Estimates, from a fitted model

For each compound: ML-estimated atomic volume [Å³ per atom]; ML-estimated bulk modulus [GPa]; ML-estimated heat of formation [eV per atom]; ML-estimated Debye temperature θ_D [K]
BaMg(OH)4·H2O, 9.68, 35, -1.77, 390
Sr₂Ho₂SiS₇, 23.1, 59, -2.05, 290
InAl₇ClO₁₈, 12.06, 120, -2.58, 620
Ag₃Sn₂P₆Pd₃, 18.26, 90, -0.27, 240
Si₄Ni₃Ge, 13.26, 150, -0.32, 450
K₆Eu₅Sn₉, 35.9, 22, -0.56, 160
FeH₆SO₇ (No. 9), 9.12, 38, -1.26, 420
V₁₆Ag₂H₆NF₇ (No. 2), 10.50, 130, -1.02, 450
CrS₂O₅I, 17.21, 25, -1.38, 260
Sr₂ScMoO₆ (No. 166), 12.89, 160, -3.09, 510
NaPH3Si2N3O4, 10.51, 47, -1.68, 540
ClF5, 14.99, 8, -0.71, 180
Sr₃Pt₂S₇ (No. 136), 22.8, 51, -1.32, 250
Gd₈Cd₃Cl₂O₁₄, 15.83, 110, -3.14, 320
K₃Ta₂GaS₁₁, 25.0, 22, -1.05, 210
LiMoPO₅F, 12.22, 51, -2.41, 440
Al2C4I7O4Rh, 29.7, 11, -0.80, 140
LiGdP₄O₁₂ (No. 15), 12.33, 69, -2.80, 470
CrSeCl₃F₆, 18.35, 13, -1.64, 190
VZnTa₂O₇, 11.26, 180, -2.74, 430
Ca₂MnNiSO₃, 14.12, 90, -2.27, 380
LiTiAg9Te4Se3, 23.5, 44, -0.34, 150
Rb₃V₀.₇Nb₀.₃Te₄, 40.7, 14, -0.88, 120
CdGe₂S₅, 23.3, 31, -0.54, 240
Mn₂Cu₃H₂₄Br₁₂Cl₁₂, 18.57, 13, -0.69, 170
Na₃Si₃SnClO₉, 14.51, 60, -2.65, 440
TlH₃Br₂N₆O, 15.60, 13, -0.02, 160
BaFe2Se0.1S2.9, 22.1, 42, -1.20, 250
CsGe₂, 33.1, 22, -0.25, 170
Ho₃Si₄B₁₀Rh₂₉, 12.76, 230, -0.65, 370
K2Fe(SiO3)2, 14.72, 65, -2.63, 430
Na₄AsBO₂ (No. 14), 18.39, 27, -1.45, 310